Estimates for ideal, clean interfaces

Within ML-predicted r2SCAN+rVV10, a film of LuMg(110) (Pm$\bar{3}$m) on TiAl$_{3}$(001) (I4/mmm) is found to have a work of separation of 2.87 J/m². Within ML-predicted r2SCAN+rVV10, Ce(111) on BaO-ended BaTiO3(001) (cubic perovskite structure) (remark: this method failed a lab check: a work of adhesion's change between two substrates) is found to have a work of separation of 1.1 J/m². a film of InP(111)B (F$\bar{4}$3m) on CdBr$_{2}$(0001) (P6$_{3}$mc) [4H polytype] was studied in ML-predicted r2SCAN+rVV10, where its work of separation equals 0.23 J/m². a film of PbS(110) (Fm$\bar{3}$m) on NaBr(110) (Fm$\bar{3}$m) was studied in ML-predicted r2SCAN+rVV10, where its work of separation equals 0.72 J/m². Within ML-predicted r2SCAN+rVV10, Pnma Cr3C(011) on Pm-3m ErMg(100) is found to have a work of separation of 3.59 J/m². Within ML-predicted r2SCAN+rVV10, a film of YGa$_{2}$(11$\bar{2}$0) (P6/mmm) on HoRh(111) (Pm$\bar{3}$m) is found to have a work of separation of 3 J/m². Within ML-predicted r2SCAN+rVV10, a film of Ru$_{4}$Si$_{3}$(001) (Pnma) on PdSi(101) (Pnma) is found to have a work of separation of 3.23 J/m². Within ML-predicted r2SCAN+rVV10, P63/mmc Zr(0001) on Pnma GdScO3(001) (remark: this method failed a lab check: work of separation) is found to have a work of separation of 2.49 J/m². a film of YGe$_{3}$(001) (Cmcm) on CuAl(001) (C2/m) was studied in ML-predicted r2SCAN+rVV10, where its work of separation equals 2.07 J/m². a Sr(111)/YB$_{2}$(10$\bar{1}$1) (aluminium diboride type) stack was studied in ML-predicted r2SCAN+rVV10 (remark: this method has passed no lab check, and failed one on pairs that react), where its work of separation equals 1.37 J/m². Within ML-predicted r2SCAN+rVV10, a La(111)/Ta$_{2}$C(0001) (anti-CdI2 type) stack (remark: this method has passed no lab check, and failed one on pairs that react) is found to have a work of separation of 3.06 J/m². Within ML-predicted r2SCAN+rVV10, a film of FeSi(100) (P2$_{1}$3) on RbIO$_{3}$(11$\bar{2}$0) (R3m) is found to have a work of separation of 1.22 J/m².